Output of a DFT surrogate for real and hypothetical materials (not calculations).

When P41212 Ti5Si4(001) on P-3m1 CaZn2P2(0001) is calculated with ML-r²SCAN+rVV10 with HSE06 band edges (remark: this method failed a lab check), the n-type barrier height is 0.85 eV. We ran ML-r²SCAN+rVV10 on Al2O3-SiO2-SrO glass (31.6 mol% Al2O3 and 15.8 mol% SrO, balance SiO2) (remark: a learned potential made the glass) and found that its density is 2.88 g/cm3. We ran ML-r²SCAN+rVV10 with HSE06 band edges on Re(0001) on SrO-ended SrTiO3(001) (cubic perovskite structure) and found that its n-type barrier height is 0.64 eV. When Al2Ru11Si9 in No. 111 is calculated with ML-r2SCAN, the predicted energy gap is 0.00 eV.